# ML estimates for materials that may not exist (not first-principles results)

With ML-r2SCANh, we obtain for Gd4GaSbS9 (space group Aea2, no. 41) a high-frequency relative permittivity of 6.7. Calculations on Ir in contact with GaN (0001) with ML-DFT (r2SCAN) yield an interfacial energy per unit area (γ_int) of 1.4 J/m². With an ML model of the study of adsorption in HSE06+D4 (starting from r2SCAN+rVV10's structures), we obtain for a (001)-oriented surface of Cu2HgSrTe4 (space group I-42m, no. 121) an adsorption energy E_ads of CO calculated using HSE06 with the D4 dispersion correction of -0.4 eV. With ML-DFT (r2SCAN), we obtain for Ga2SnO4 (space group Ama2, no. 40) a high-frequency relative permittivity of 3.9. With ML-RPBE, we obtain for a (10-10)-oriented surface of Nb3Se4 (space group P63/m, no. 176) an adsorption energy of atomic oxygen at the GGA-RPBE level of -2.3 eV. Calculations on TaAl3 in contact with InGaAs2 (110) with ML-DFT (r2SCAN) yield an interfacial energy per unit area (γ_int) of 1.2 J/m². Calculations on a (001)-oriented surface of Y3Zr2PbAu2 (space group Cmcm, no. 63) with ML-DFT (r2SCAN) yield a surface energy σ of 1.3 J/m². With ML-r2SCAN+rVV10, we obtain for Sn19Te23Se58 glass (remark: a learned potential made the glass) a density of 5.0 g/cm3. With ML-r2SCAN+rVV10, we obtain for amorphous Si39Ca37B16Bi8 oxynitride with 11% N (remark: a learned potential made the glass) a density of 3.3 g/cm3. With an ML model of a dielectric-dependent hybrid + SOC, we obtain for a NaSbO3/Ba0.5Pb0.5TiO3 heterostructure, strained to K0.5Na0.5Ta0.25Nb0.75O3 (001) (remark: this method failed a lab check) a barrier height for electrons going from NaSbO3 to Ba0.5Pb0.5TiO3 of 1.1 eV. Calculations on V2GaC (0001) on a BaTe (100) substrate with ML-r2SCAN+rVV10 with HSE06 band edges (remark: this method failed a lab check) yield a Schottky barrier height for electrons of 0.0 eV. Calculations on the (102) surface of LuOsSbTeS2 (space group P21) with ML-r2SCAN+rVV10 yield a surface energy σ of 1.0 J/m². With ML-DFT (r2SCAN), we obtain for Y2NCl3 (space group I4/mcm, no. 140) a ΔHf of -2.5 eV per atom. Calculations on the Al (001)/ZrO2 (111) (baddeleyite structure) interface with ML-r2SCAN+rVV10 (remark: this method failed a lab check) yield a separation work of 1.0 J/m². Calculations on Zn vacancy diffusion in Zn2Mo3O8 (space group P4332, no. 212) (ion charge: 2, path: the easiest) with ML-r2SCAN on a learned potential's paths yield an activation energy for migration of 0.7 eV. With ML-r2SCAN+rVV10, we obtain for P42/mnm IrO2(110) on Pm-3m Ba3SnO(100) (remark: this method failed a lab check) an ideal work of separation (W_sep) of 3.0 J/m². Calculations on SrPbO2 (space group Pmmn, no. 59) with ML-DFT (r2SCAN) yield an ε∞ (r2SCAN) of 5.1. Calculations on ML Sb2Te3 contacted by Ru (10-10) with ML-r2SCAN+rVV10 yield an ideal work of separation (unrelaxed) of 3.5 J/m². With ML-r2SCAN with hybrid band edges, we obtain for amorphous Be0.7Si0.3O1.3 on 4H-SiC (remark: a learned potential made the glass; this method failed a lab check) a barrier height for electrons going from 4H-SiC to Be0.7Si0.3O1.3 of 2.3 eV. Calculations on the Al (111)/AlPO4 (10−12) (berlinite type) interface with ML-r2SCAN+rVV10 (remark: this method failed a lab check) yield a separation work of 0.5 J/m². Calculations on BaSrMnO4 (space group P-1) with ML-r2SCAN+U and HSE06 yield a high-frequency relative permittivity of 4.3. Calculations on amorphous Si76B18Zn6 oxynitride with 59% N with ML-r2SCAN+rVV10 (remark: a learned potential made the glass) yield a density of 2.8 g/cm3. Calculations on Si0.5625Ge0.4375/Ge on Si(110) with ML-HSE06 + SOC (remark: this method failed a lab check) yield a barrier height for holes going from Si0.5625Ge0.4375 to Ge of -0.6 eV. Calculations on Ti6MnF12 (space group R-3) with ML-DFT (r2SCAN) yield a bulk elastic modulus of 49 GPa.